Surrogate-model predictions for real and hypothetical materials

| Formula | Symmetry | Functional | Estimated Eg^dir [eV] |
|---|---|---|---|
| monoclinic UK2I5Br | Cm | ML-r2SCAN+U | 1.51 |